Approximate values: calculated results with some random noise added.

[approximate DFT (r2SCAN)] The trap level Et − Ev (+/-) for a Vac_O-F_O pair in zircon (O4SiZr) is about 4.7 eV.
Approximate DFT (r2SCAN) trap level Et − Ev (0/-) for a Vac_Mg-Sc_Mg pair in cubic MgO (Fm-3m): about 0.32 eV.
Result for a P_Si-F_O pair in zircon-type O4SiZr, approximate DFT (r2SCAN) level, trap level Et − Ev (2+/0): about 3.0 eV.
What does approximate DFT (r2SCAN) give for the trap level Et − Ev (0/2-) of a Cl_Te-Cl_Te pair in zinc-blende TeZn (remark: the host may rearrange around Cl_Te–Cl_Te(0); the host may rearrange around Cl_Te–Cl_Te(-2))? about 1.4 eV.
Within the approximate DFT (r2SCAN) approximation, the trap level Et − Ev (+/-) for an O_As-N_As pair in zinc-blende AsGa (remark: the host may rearrange around N_As–O_As(-1)) takes the value 0.44 eV.
In this work, the trap level Et − Ev (5-/6-) for a Ti_Hf-N_O pair in orthorhombic HfO2 (Pca21) (remark: some electrons of N_O–Ti_Hf(-6) may be the host's own; N_O–Ti_Hf(-6) may not be converged) at the approximate DFT (r2SCAN) level is about 5.85 eV.
The approximate PBE0 functional places the trap level Et − Ev (2-/4-) for a Vac_O-Sr_Hf pair in monoclinic ordered Hf0.5Zr0.5O2 (Pc, ordered alloy) at 5.49 eV.
For reference, the approximate DFT (r2SCAN) trap level Et − Ev (2+/0) for a H_i-P_Si pair in zinc-blende Si0.5Ge0.5 (F-43m, ordered alloy) (remark: P_Si–H_i(+2) can rearrange into a lower defect) is about 0.23 eV.
Estimated trap level Et − Ev (4+/3+) for a S_C-S_C pair in 4H-CSi (P63mc) (remark: S_C–S_C(+4) may not be converged) (approximate DFT (r2SCAN)): 1.07 eV.
If approximate hybrid DFT (HSE06) is used for a Ta_Hf-Si_Hf pair in ferroelectric orthorhombic HfO2, the resulting trap level Et − Ev (2+/+) is 0.57 eV.
Approximate hybrid DFT (HSE06) | S on C's site in 4H-SiC (P63mc) | trap level Et − Ev (+/0) | 3.14 eV
